Estimates, from a fitted model

For each compound: ML-estimated refractive index; ML-estimated enthalpy of formation [eV/atom]; ML-estimated Debye temperature Θ_D [kelvin]; ML-estimated CTE [10⁻⁶/K]
Rb2NiK12S2O14: 1.55 -1.84 273 28.7
Ba0.259Sr0.168Ca0.405Mg0.168F2: 1.45 -4.14 372 18.4
Li2AlH4ClO4: 1.50 -1.91 432 18.9
CaBr2(H2Se)2: 1.93 -0.81 169 25.8
C2Cd2Te3O12: 1.95 -1.29 266 16.3
YbScO3: 2.03 -3.84 496 8.3
Cd0.94Al0.06O: 2.31 -1.45 325 11.8
Al1.23Ga0.77O3: 1.82 -3.02 779 6.5